ML estimates for known or invented materials (not calculations):

When NaTa0.25Sb0.75O3/SrHfO3, coherently strained to (001)-oriented AgNbO3 is calculated with an ML model of a dielectric-dependent hybrid + SOC (remark: this method failed a lab check), the valence band offset of NaTa0.25Sb0.75O3 with respect to SrHfO3 is -0.30 eV.
When tetragonal LiNaB4O7 (P4_2/mnm, #136) is calculated with ML-r2SCAN (remark: without LO-TO splitting), the maximum zone-center phonon frequency (no LO-TO splitting) is 1477 1/cm.
We ran an ML model of the study of adsorption in HSE06 (starting from r2SCAN's structures) on the (0001) surface of Na3CuRu2Ti2O12 (R3m) and found that its energy of adsorption of H2O from the Heyd–Scuseria–Ernzerhof (HSE06) functional is -0.69 eV.
We ran ML-DD-r2SCANH with spin-orbit coupling on tetragonal Zn4RbAs2Sb (P4/mmm, #123) and found that its estimated E_gap is 0.50 eV.